Compound	Method	Remark	Density [g/cm³]
a-Zr84N16 (at.%)	ML-DFT-r2SCAN	a learned potential made the glass	6.4